Properties predicted by machine learning for real and hypothetical materials (not simulated directly).

With ML-r2SCAN+rVV10 with HSE06 band edges, we obtain for a tetragonal WO₃(001)/trigonal Tm₂O₂S(01-11) heterostructure (remark: 4f levels left out) a valence band step from the substrate to the film of -2.04 eV.

Calculations on a monoclinic LaTaO₄(001)/cubic C(110) heterostructure with ML-r2SCAN+rVV10 with HSE06 band edges yield a valence band step from the substrate to the film of -1.61 eV.

Calculations on a cubic ZrOS(110)/hexagonal BeO(11-20) heterostructure with ML-r2SCAN+rVV10 with HSE06 band edges yield a valence band step from the substrate to the film of 1.82 eV.

With ML-r2SCAN+rVV10 with HSE06 band edges, we obtain for Fm-3m CaS(100) on P-1 Bi4O7(010) a valence band step from the substrate to the film of 0.75 eV.

Calculations on a hexagonal Na₃Sb(10-10)/tetragonal Si₃Ge(112) [diamond structure (110)] heterostructure with ML-r2SCAN+rVV10 with HSE06 band edges yield a valence band step from the substrate to the film of -0.24 eV.

Calculations on a double perovskite Ca₃WO₆(10-1)/tetragonal GeO₂(100) heterostructure with ML-r2SCAN+rVV10 with HSE06 band edges yield a valence band step from the substrate to the film of -0.28 eV.

With ML-r2SCAN+rVV10 with HSE06 band edges, we obtain for a cubic PbS(100)/cubic SrO(100) heterostructure a valence band step from the substrate to the film of 1.78 eV.

Calculations on Ia-3 AgSbF6(100) on Fm-3m HfO2(111) with ML-r2SCAN+rVV10 with HSE06 band edges yield a valence band step from the substrate to the film of -0.48 eV.

Calculations on an orthorhombic Ta₃N₅(001)/hexagonal MoTe₂(0001) heterostructure with ML-r2SCAN+rVV10 with HSE06 band edges yield a valence band step from the substrate to the film of 0.09 eV.

With ML-r2SCAN+rVV10 with HSE06 band edges, we obtain for an orthorhombic SrSnO₃(010)/TiO₂(100) (P4₂/mnm) heterostructure a valence band step from the substrate to the film of -0.49 eV.

Calculations on a tetragonal BiOCl(001)/monoclinic ScAl₃N₄(010) [wurtzite (11-20)] heterostructure with ML-r2SCAN+rVV10 with HSE06 band edges yield a valence band step from the substrate to the film of -2.04 eV.

With ML-r2SCAN+rVV10 with HSE06 band edges, we obtain for a cubic RbCl(100)/half-Heusler LiZnN(110) heterostructure a valence band step from the substrate to the film of -3.97 eV.

With ML-r2SCAN+rVV10 with HSE06 band edges, we obtain for Pnma YF3(111) on Fd-3m Si(110), fit 3 a valence band step from the substrate to the film of -6.47 eV.

With ML-r2SCAN+rVV10 with HSE06 band edges, we obtain for Fm-3m LiCl(100) on I-42d AgAlSe2(110) a valence band step from the substrate to the film of -2.70 eV.

With ML-r2SCAN+rVV10 with HSE06 band edges, we obtain for a cubic SrO(100)/orthorhombic MgTi₂O₅(001) heterostructure a valence band step from the substrate to the film of 0.73 eV.

Calculations on a rhombohedral NaInS₂(10-14)/CsCl-type TlCl(100) heterostructure with ML-r2SCAN+rVV10 with HSE06 band edges yield a valence band step from the substrate to the film of -0.45 eV.